Estimated by a model fitted to DFT

## Sm(0001) deposited on HfS2(0001)
estimated r²SCAN+rVV10 results
remark: this method failed a lab check: work of separation
interface separation energy: 2.63 J/m^2